Surrogate-model predictions

wurtzite zinc monoxide, Cu$_{i}$–Zn$_{i}$ center / ML-estimated HSE06 (remark: shallow levels aren't counted) / transition level above valence band (+4/+3) 0.19 eV
wurtzite gallium mononitride in P6$_{3}$mc, No. 186, Hf$_{Ga}$–Mn$_{Ga}$ center / ML-HSE06 (remark: shallow levels aren't counted) / transition level above valence band (+2/+1) 0.41 eV
sphalerite zinc telluride, Ni$_{Zn}$–v$_{Te}$ center / estimated HSE06 (remark: shallow levels aren't counted) / transition level above valence band (+2/+1) 0.42 eV
baddeleyite-type hafnium(IV) oxide, Nb$_{Hf}$–Co$_{i}$ center / surrogate HSE06 (remark: shallow levels aren't counted) / transition level above valence band (+2/+1) 3.39 eV
bixbyite diindium trioxide, W$_{In}$–Fe$_{i}$ center / estimated HSE06 (remark: shallow levels aren't counted) / transition level above valence band (+5/+4) 1.22 eV
4H-carborundum, As$_{C}$–Au$_{Si}$ center / ML-estimated HSE06 (remark: shallow levels aren't counted) / transition level above valence band (-1/-2) 2.39 eV
wurtzite aluminium nitride, As$_{N}$–H$_{i}$ center / estimated HSE06 (remark: shallow levels aren't counted) / transition level above valence band (+3/+2) 0.26 eV
zinc-blende gallium monoarsenide in F-43m, No. 216, B$_{Ga}$–I$_{As}$ center / estimated HSE06 (remark: shallow levels aren't counted) / transition level above valence band (+2/0) 1.14 eV
diamond-cubic Ge in Fd-3m, In on Ge's site next to Zn on Ge's site / ML-estimated HSE06 (remark: shallow levels aren't counted) / transition level above valence band (-1/-2) 0.33 eV
rutile titanium(IV) oxide, Fe$_{i}$–Na$_{i}$ center / ML-estimated HSE06 (remark: shallow levels aren't counted) / transition level above valence band (+3/+2) 1.96 eV
β-gallium sesquioxide, Sc$_{Ga}$–Ti$_{Ga}$ center / surrogate HSE06 (remark: shallow levels aren't counted) / transition level above valence band (+1/0) 3.58 eV
ordered Hf$_{0.5}$Zr$_{0.5}$O$_{2}$ in Pc, No. 7, C$_{Zr}$–Zn$_{Zr}$ center, an ordered alloy / ML-HSE06 (remark: shallow levels aren't counted) / transition level above valence band (-1/-2) 1.47 eV
2H-moly disulfide in P6$_{3}$/mmc, No. 194, Nb$_{Mo}$–v$_{S}$ center / estimated HSE06 (remark: shallow levels aren't counted) / transition level above valence band (-1/-2) 1.34 eV
ZrSiO4 in I41/amd, Mo on Si's site next to W on Si's site / surrogate HSE06 (remark: shallow levels aren't counted) / transition level above valence band (0/-1) 5.38 eV
α-aluminum(III) oxide in R-3c, No. 167, Ga$_{Al}$–N$_{O}$ center / estimated HSE06 (remark: shallow levels aren't counted) / transition level above valence band (+3/+1) 1.05 eV
rhombohedral lanthanum aluminium oxide in R-3c, No. 167, Sn$_{Al}$–Sn$_{La}$ center / ML-HSE06 (remark: shallow levels aren't counted) / transition level above valence band (+2/0) 3.69 eV
C-type yttrium sesquioxide, Te$_{O}$–v$_{Y}$ center / ML-HSE06 (remark: shallow levels aren't counted) / transition level above valence band (+3/+2) 1.28 eV
baddeleyite (zirconium(IV) oxide), Cu$_{Zr}$–Nb$_{Zr}$ center / surrogate HSE06 (remark: shallow levels aren't counted) / transition level above valence band (-1/-2) 2.79 eV